Estimated by a model fitted to DFT

| Compound | Functional | Interface separation energy [J m-2] |
|---|---|---|
| ZrTe(10-10)/CrB(010) interface | surrogate r²SCAN+rVV10 | 2.04 |